Estimates for ideal, clean interfaces

Formula & Functional & Remark & Work of separation W$_{sep}$ [J/m2] \\
\hline
PrMg (110) (Pm$\bar{3}$m)/Mg$_2$Ge (110) (Fm$\bar{3}$m) interface & estimated r2SCAN+rVV10 & this method failed a lab check: work of separation & 1.6 \\
PdGa (100) (P2$_1$3)/Mo$_2$GaC (0001) (P6$_3$/mmc) interface & estimated r2SCAN+rVV10 & - & 3.8 \\
Ti$_2$O (10$\bar{1}$0) (P$\bar{3}$m1)/Ag (111) (Fm$\bar{3}$m) interface & estimated r2SCAN+rVV10 & - & 3.2 \\
Pd$_2$Si (10$\bar{1}$0) (P$\bar{6}$2m)/Ge$_4$As$_2$Te$_7$ (0001) (R$\bar{3}$m) interface & estimated r2SCAN+rVV10 & this method failed a lab check: work of separation & 1.1 \\
P63/mmc LaSeF(0001) on Pnna GeAsSe(001) & estimated r2SCAN+rVV10 & - & 0.3 \\
Co$_2$B (211) (I4/mcm)/Ti$_5$Al$_2$C$_3$ (0001) (R$\bar{3}$m) interface & estimated r2SCAN+rVV10 & - & 5.3 \\
Fm-3m NaH(100) on Cc Cu2SiSe3(010) & estimated r2SCAN+rVV10 & - & 0.4 \\
GeO$_2$ (10$\bar{1}$1) (P3$_1$21)/CdSe (110) (F$\bar{4}$3m) interface & estimated r2SCAN+rVV10 & - & 0.8 \\
Nb$_2$AlC (0001) (P6$_3$/mmc)/KCuO$_2$ (010) (Cmcm) interface & estimated r2SCAN+rVV10 & this method failed a lab check: work of separation & 0.4 \\
Na$_2$O (110) (Fm$\bar{3}$m)/LiF (100) (Fm$\bar{3}$m) interface & estimated r2SCAN+rVV10 & - & 0.6 \\
Pd$_3$Sn (100) (Pm$\bar{3}$m)/SrHg (110) (Pm$\bar{3}$m) interface & estimated r2SCAN+rVV10 & - & 2.7 \\
P6/mmm TiB2(10-12) on Fm-3m BaO(100) & estimated r2SCAN+rVV10 & this method failed a lab check: work of separation & 1.7 \\
FeGa$_3$ (101) (P4$_2$/mnm)/PtO$_2$ (010) (Pnnm) interface & estimated r2SCAN+rVV10 & - & 4 \\
TaIrTe$_4$ (001) (Pmn2$_1$)/Ta$_4$AlC$_3$ (0001) (P6$_3$/mmc) interface & estimated r2SCAN+rVV10 & - & 1.5 \\
Fm-3m BaO(100) on P-6m2 GaSe(0001) & estimated r2SCAN+rVV10 & - & 0.3 \\
NdZn (100) (Pm$\bar{3}$m)/FeNi$_3$ (111) (Pm$\bar{3}$m) interface & estimated r2SCAN+rVV10 & - & 3.2 \\
Hf$_2$Si (211) (I4/mcm)/NaInSe$_2$ (10$\bar{1}$4) (R$\bar{3}$m) interface & estimated r2SCAN+rVV10 & this method failed a lab check: work of separation & 1.7 \\
Cr$_2$AlC (0001) (P6$_3$/mmc)/PtIn$_2$ (110) (Fm$\bar{3}$m) interface & estimated r2SCAN+rVV10 & - & 3.3 \\
BaI$_2$ (101) (Pnma)/SrMg$_2$As$_2$ (10$\bar{1}$1) (P$\bar{3}$m1) interface & estimated r2SCAN+rVV10 & - & 0.4 \\
Pd (110) (Fm$\bar{3}$m)/Ni$_2$Ge (100) (Pnma) interface & estimated r2SCAN+rVV10 & - & 4 \\
Fe (110) (Im$\bar{3}$m)/Nb$_3$Te (111) (Pm$\bar{3}$n) interface & estimated r2SCAN+rVV10 & - & 3.8 \\
I-42m Zr3GeO8(001) on P212121 ZnO2H2(001) & estimated r2SCAN+rVV10 & - & 1.6 \\
Ti (0001) (P6$_3$/mmc)/TaN (11$\bar{2}$0) (P$\bar{6}$m2) interface & estimated r2SCAN+rVV10 & - & 5.1 \\
Al (001)/fluorite-type PbF$_2$ (111) interface & estimated r2SCAN+rVV10 & this method failed a lab check: a work of adhesion's change between two substrates & 0.9 \\